Within ML-DFT (r2SCAN), Ca₂Ge₃ in No. 63 is found to have an interband part of Im ε(ω) at a photon energy of 2 eV of 10.5.
NaNi₂SbSe₂ in No. 11 was studied in ML-r2SCAN+rVV10, where its interband part of Im ε(ω) at a photon energy of 2 eV equals 12.1.
Within ML-DFT (r2SCAN), Ag₃Ge₃Nb₂Ta₄ in No. 12 is found to have an interband part of Im ε(ω) at a photon energy of 2 eV of 21.1.
MgScSnZn in No. 47 was studied in ML-DFT (r2SCAN), where its interband part of Im ε(ω) at a photon energy of 2 eV equals 27.0.
AlGaMgZr in No. 47 was studied in ML-DFT (r2SCAN), where its interband part of Im ε(ω) at a photon energy of 2 eV equals 21.5.
Within ML-DFT (r2SCAN), Au₄Ca₂In₃Zn in No. 115 is found to have an interband part of Im ε(ω) at a photon energy of 2 eV of 12.9.
Within ML-DFT (r2SCAN), Ag₅Ga₆Ge in No. 65 is found to have an interband part of Im ε(ω) at a photon energy of 2 eV of 19.3.
Within ML-DFT (r2SCAN), LiNRu₈ in No. 156 is found to have an interband part of Im ε(ω) at a photon energy of 2 eV of 41.2.
Within ML-DFT (r2SCAN), Mn3SiGe in Cmcm is found to have an interband part of Im ε(ω) at a photon energy of 2 eV of 19.6.
FeCo4Rh in P4/mmm was studied in ML-DFT (r2SCAN), where its interband part of Im ε(ω) at a photon energy of 2 eV equals 20.6.
CaIn₅Pt₂Sc₂Zr₅ in No. 1 was studied in ML-DFT (r2SCAN), where its interband part of Im ε(ω) at a photon energy of 2 eV equals 20.7.
Al₃Cu₂Hf₂NiPd in No. 38 was studied in ML-DFT (r2SCAN), where its interband part of Im ε(ω) at a photon energy of 2 eV equals 22.6.
Within ML-DFT (r2SCAN), B₂MoNb in No. 38 is found to have an interband part of Im ε(ω) at a photon energy of 2 eV of 18.9.
Within ML-DFT (r2SCAN), BaGa₄In₂ in No. 71 is found to have an interband part of Im ε(ω) at a photon energy of 2 eV of 29.3.
Ti7Si7GeB in P63mc was studied in ML-DFT (r2SCAN), where its interband part of Im ε(ω) at a photon energy of 2 eV equals 20.8.
AgBa₂Rh in No. 11 was studied in ML-DFT (r2SCAN), where its interband part of Im ε(ω) at a photon energy of 2 eV equals 15.9.
Within ML-DFT (r2SCAN), Ga₂LiRuY₂Zn₃ in No. 146 is found to have an interband part of Im ε(ω) at a photon energy of 2 eV of 19.2.
Al₂NiTe₆ in No. 189 was studied in ML-DFT (r2SCAN), where its interband part of Im ε(ω) at a photon energy of 2 eV equals 14.1.
Within ML-DFT (r2SCAN), Al₆Ba₂PdZn in No. 166 is found to have an interband part of Im ε(ω) at a photon energy of 2 eV of 26.2.
GeP₃ in No. 166 was studied in ML-DFT (r2SCAN), where its interband part of Im ε(ω) at a photon energy of 2 eV equals 10.1.
IrNbSi in No. 63 was studied in ML-DFT (r2SCAN), where its interband part of Im ε(ω) at a photon energy of 2 eV equals 27.2.
Ca2LaGeN in R3m was studied in ML-DFT (r2SCAN), where its interband part of Im ε(ω) at a photon energy of 2 eV equals 9.2.
Within ML-r2SCAN+rVV10, Mg₂Sb₄Sr₃ in No. 12 is found to have an interband part of Im ε(ω) at a photon energy of 2 eV of 3.25.
Within ML-r2SCAN+rVV10, Ba2Y2Bi2P in I4/mmm is found to have an interband part of Im ε(ω) at a photon energy of 2 eV of 9.7.
Al₃ReU₂ in No. 194 was studied in ML-DFT (r2SCAN), where its interband part of Im ε(ω) at a photon energy of 2 eV equals 28.2.
AlAuLaMg in No. 216 was studied in ML-DFT (r2SCAN), where its interband part of Im ε(ω) at a photon energy of 2 eV equals 18.4.
AgAuInY in No. 216 was studied in ML-DFT (r2SCAN), where its interband part of Im ε(ω) at a photon energy of 2 eV equals 17.3.
AuHg₄ in No. 229 was studied in ML-DFT (r2SCAN), where its interband part of Im ε(ω) at a photon energy of 2 eV equals 16.9.
Within ML-DFT (r2SCAN), La₅Ni₃Sb₂Sn in No. 143 is found to have an interband part of Im ε(ω) at a photon energy of 2 eV of 16.0.
Within ML-DFT (r2SCAN), SbY in No. 221 is found to have an interband part of Im ε(ω) at a photon energy of 2 eV of 9.4.
Sc2MnCo3Ga2 in Pn-3m was studied in ML-DFT (r2SCAN), where its interband part of Im ε(ω) at a photon energy of 2 eV equals 19.7.
Within ML-DFT (r2SCAN), La2CuAg in Pmc21 is found to have an interband part of Im ε(ω) at a photon energy of 2 eV of 13.5.